These calculated values have been blurred a little, so none is exact

compound  space group  system  theory  remark  result
Hf0.5Zr0.5O2 in hafnia's polar orthorhombic form, with Hf and Zr in alternate (001) planes  -  N-on-O substitution paired with the O vacancy at nearest-neighbour distance  approximate HSE06  a level of N_O–v_O may be missing  energy lowering upon pairing, N_O(+1) + v_O(+2) → N_O–v_O(+3) -0.13 eV
hexagonal La2O3  -  single Ge atom replacing La immediately neighbouring Ge occupying one La site  approximate HSE06  -  binding energy of the complex formed via Ge_La(-1) + Ge_La(-1) → Ge_La–Ge_La(-2) 0.41 eV
monoclinic HfO2  -  first-neighbour pair formed by the H_i defect and the La-on-Hf substitution  approximate HSE06  -  binding energy (positive if they attract) (between neutral defects) 4.65 eV
wurtzite AlN  -  substitutional Li on the Al site immediately neighbouring one Li atom in place of a host Al atom  approximate HSE06  Li_Al–Li_Al(-4) may not be converged; Li_Al–Li_Al can rearrange into a lower defect  energy lowering upon pairing, Li_Al(-2) + Li_Al(-2) → Li_Al–Li_Al(-4) -2.16 eV
β-Ga2O3  -  one Si atom in place of a host Ga atom as a nearest neighbour of the Fe_Ga substitutional defect  approximate HSE06  -  binding energy (positive if they attract) (Fe_Ga(0) + Si_Ga(+1) → Fe_Ga–Si_Ga(+1)) 0.1 eV
3C-SiC  -  1NN complex of a single B atom replacing C with substitutional O on the C site  approximate HSE06  -  pair binding energy for a Fermi level at mid-gap 1.72 eV
rock-salt MgO  -  aluminum on the magnesium site next to substitutional fluorine on the oxygen sublattice  approximate HSE06  -  binding energy of the 0 complex 0.39 eV
alpha-Al2O3  R-3c  C on Al's site next to Zr on Al's site  approximate HSE06  C_Al–Zr_Al(0) has rearranged away from the named sites  E_B (neutral) 3.1 eV
BN  F-43m  Be on the B site next to a H atom at an interstitial site  approximate HSE06  -  defect-pair binding energy for Be_B(-1) + H_i(-1) → Be_B–H_i(-2) -0.51 eV
bixbyite Sc2O3  -  Sc vacancy and Si on the Sc sublattice side by side  approximate HSE06  the host may rearrange around Si_Sc–v_Sc(+3); the host may rearrange around v_Sc(+2); a lower state of v_Sc(+2) may be missing  binding energy at E_F = the host's own trapped hole's level 0.79 eV
diamond cubic Si  -  P-on-Si substitution next to As occupying one Si site  approximate HSE06  -  reaction energy gain for As_Si(+1) + P_Si(+1) + 2 e⁻ → As_Si–P_Si(0) 0.69 eV
zinc-blende GaP  -  nearest-neighbour configuration of one Cd atom in place of a host Ga atom and the Mg-on-Ga substitution  approximate HSE06  -  association energy for Cd_Ga(-1) + Mg_Ga(-1) + 2 h⁺ → Cd_Ga–Mg_Ga(0) -0.07 eV
baddeleyite (ZrO2)  -  Ca_Zr-Ti_Zr complex  approximate HSE06  the host may rearrange around Ca_Zr–Ti_Zr(0); the host may rearrange around Ca_Zr(0)  energy lowering upon pairing, Ca_Zr(0) + Ti_Zr(0) → Ca_Zr–Ti_Zr(0) 0.06 eV
wurtzite GaN  P63mc  In_Ga-Zn_Ga complex  approximate HSE06  -  binding energy (positive if they attract) (In_Ga(0) + Zn_Ga(0) → In_Ga–Zn_Ga(0)) -0.2 eV
cubic GaAs  -  complex of Zn occupying one Ga site and Be substituting for Ga at nearest-neighbour separation  approximate HSE06  -  neutral complex dissociation energy -0.26 eV
InGaZnO4  P2/m  Ga replacing a Zn atom next to N on the O site, an ordered alloy  approximate HSE06  Ga_Zn–N_O(+4) may not be converged; the host may rearrange around N_O(+3); N_O(+3) may not be converged  binding energy (positive if they attract) (Ga_Zn(+1) + N_O(+3) → Ga_Zn–N_O(+4)) -1.52 eV
molybdenite (MoS2)  P63/mmc  P_S substitutional defect with substitutional F on the S site as its nearest neighbour  approximate HSE06  -  binding energy (positive if they attract) (F_S(0) + P_S(-1) → F_S–P_S(-1)) -0.02 eV
quartz (SiO2)  P3221  aluminum replacing a silicon atom next to a hydrogen interstitial  approximate HSE06  -  charge-conserving binding energy for Al_Si(-1) + H_i(+1) → Al_Si–H_i(0) 1.56 eV